Learned estimates of DFT results for real and hypothetical materials (not calculations):

| Compound | Space group | Method | Predicted minimum direct band gap [eV] |
|---|---|---|---|
| Cs3MoO4F | Pnma | ML-r2SCAN | 4.98 |
| Li3SrFe2(PO4)3 | R-3c | ML-r²SCAN+U | 3.19 |